According to ML-r2SCAN, Ir3NpK2O12 (space group R-3m, rhombohedral) has a plasma energy ħω_p of 1.59 eV.

At the ML-r2SCAN level, Y6PSe3S2 (space group C2/m, monoclinic) shows a plasma energy ħω_p of 3.80 eV.

According to ML-r2SCAN, Co2InV5S4 (space group P4/mmm, tetragonal) has a plasma energy ħω_p of 1.96 eV.

At the ML-r2SCAN level, Zn4Cu15 (space group I-43d, cubic) shows a plasma energy ħω_p of 6.71 eV.

At the ML-r2SCAN level, Lu3Ag2Ge3 (space group Cmcm, orthorhombic) shows a plasma energy ħω_p of 2.59 eV.

According to ML-r2SCAN, Au4RhAg6Zn7 (space group P42/mnm, tetragonal) has a plasma energy ħω_p of 5.93 eV.

According to ML-r2SCAN, Al8IrY2 (space group P4/mmm, tetragonal) has a plasma energy ħω_p of 4.70 eV.

At the ML-r2SCAN level, Au3Sn3ScCa2 (space group P-1, triclinic) shows a plasma energy ħω_p of 2.85 eV.

According to ML-r2SCAN, Ir2RhTi3 (space group P4/mmm, tetragonal) has a r2SCAN plasma frequency of 4.86 eV.

According to ML-r2SCAN+rVV10, from the Fermi surface, InY4S3 (space group P3m1, trigonal) has an average plasma frequency of 2.98 eV.

At the ML-r2SCAN level, La2Tl (space group I-42m) shows a plasma energy ħω_p of 1.83 eV.

At the ML-r2SCAN level, PtRh9Cr2 (space group P-1, triclinic) shows a plasma energy ħω_p of 4.55 eV.

At the ML-r2SCAN level, Al9Rh4Ba11 (space group Cmmm, orthorhombic) shows a plasma energy ħω_p of 2.02 eV.

According to ML-r2SCAN, Ba2GaZn2 (space group C2/m) has a plasma energy ħω_p of 2.34 eV.

According to ML-r2SCAN, Ba3Al2Ag3 (space group P63/mmc) has a plasma energy ħω_p of 2.42 eV.

According to ML-r2SCAN, Ga6Fe6Hf (space group R-3, rhombohedral) has a plasma energy ħω_p of 2.58 eV.

According to ML-r2SCAN, TaNi2Nb (space group Cmcm, orthorhombic) has a plasma energy ħω_p of 3.75 eV.

According to ML-r2SCAN, La2Pd2Au (space group P4/mbm) has a plasma energy ħω_p of 3.69 eV.

According to ML-r2SCAN, MgCu16Si2SnRu2 (space group P4/mmm, tetragonal) has a plasma energy ħω_p of 4.36 eV.

At the ML-r2SCAN, from the Fermi surface level, AlLaCa2 (space group P321, trigonal) shows an average plasma frequency of 1.26 eV.

At the ML-r2SCAN level, La9Sb2PdBr3 (space group Pm) shows a plasma energy ħω_p of 1.45 eV.

At the ML-r2SCAN level, Ga2AuTa (space group P4/mmm, tetragonal) shows a plasma energy ħω_p of 5.50 eV.

At the ML-r2SCAN level, Al3PdZr2 (space group P63/mmc, hexagonal) shows a r2SCAN plasma frequency of 3.13 eV.

At the ML-r2SCAN level, Al5CuCo2Ti2 (space group P4/mbm, tetragonal) shows a plasma energy ħω_p of 2.35 eV.